# Values estimated by a neural network for materials that may not exist (not simulated directly)

tetragonal KCaP [#129] by ML-r²SCAN -> shear modulus of elasticity 12.9 GPa
triclinic PuSc2Bi2Te3 [#2] by ML-r2SCAN+rVV10 -> shear modulus of elasticity 26.9 GPa
hexagonal GaHf4Se3 [#194] by ML-r²SCAN -> shear modulus of elasticity 63 GPa
hexagonal NaNb3S6 [#182] by ML-r²SCAN -> shear modulus of elasticity 27.0 GPa